ML-r²SCAN predicts that Sr2MgWO6 [Fm-3m] (remark: without LO-TO splitting) has a highest-frequency Γ mode without LO–TO splitting of 873 cm^-1.